Machine-learning estimates, not calculations

compound; symmetry; case; functional; remark; result
In2O3; Ia-3; interstitially diffusing Fe in the +1 charge state, bixbyite; ML-predicted HSE06; -; energy barrier for diffusion (excluding formation) 0.67 eV
zinc-blende GaAs; -; complex of Cl in place of one As atom and a Te_As substitution; estimated HSE06; -; binding energy (positive if they attract) (between neutral defects) 0.3 eV
germanium; -; Cu_Ge-Te_Ge complex; ML-estimated HSE06; shallow levels aren't counted; transition level below conduction band (+1/-1) 0.61 eV
AlN; P63mc; migration of interstitial arsenic, wurtzite, charge +1; estimated r2SCAN; -; migration energy 1.23 eV
wurtzite BeO; P63mc; extra C atom between lattice sites with substitutional Ni on the Be site as its nearest neighbour; estimated HSE06; -; binding energy when E_F lies at the conduction band's bottom -0.21 eV
InP; F-43m; migration of interstitial Mo, zinc-blende, charge +3; estimated HSE06; -; migration barrier 1.73 eV
c-Si; -; B on the Si sublattice with Ag at a site normally held by Si as its nearest neighbour; estimated HSE06; shallow levels aren't counted; transition level below conduction band (0/-1) 0.6 eV
La2O3; P-3m1; +5 state of As_i, hexagonal; surrogate HSE06; -; kinetic barrier to long-range diffusion 1.88 eV